At the ML-HSE06 level, the Al_Be defect in ordered BeSnAs₁.₅P₀.₅ (space group #5) (remark: further charges may be stable) shows a trap level E_t − E_v (+/0) of 1.31 eV. According to ML-HSE06, the Inᵢ defect in In₁₇Al₆SbO₃₆ (space group #1) (remark: further charges may be stable) has a trap level E_t − E_v (+/0) of 2.09 eV. According to ML-HSE06, the As_N defect in SrMg₃TiN₄ (space group #88) (remark: further charges may be stable) has a trap level E_t − E_v (+/0) of 0.80 eV. At the ML-HSE06 level, the V_F defect in CaBSiO₄F (space group #15) (remark: further charges may be stable) shows a trap level E_t − E_v (+/0) of 4.92 eV. According to ML-HSE06, the Si_Sc defect in ordered ScGe₀.₅Si₀.₅As₂ (space group #82) (remark: further charges may be stable) has a trap level E_t − E_v (+/0) of 0.80 eV. At the ML-HSE06 level, the Si_Ga defect in GaAl₂As₃ (space group #9) (remark: further charges may be stable) shows a trap level E_t − E_v (+/0) of 2.02 eV. According to ML-r2SCAN with HSE06 band edges, the Poᵢ defect in Ca₂PoO₄ (space group #62) (remark: further charges may be stable) has a trap level E_t − E_v (+/0) of 2.21 eV. According to ML-HSE06, the N_B defect in lithium borohydride monoammoniate (space group #62) (remark: further charges may be stable) has a trap level E_t − E_v (+/0) of 1.67 eV.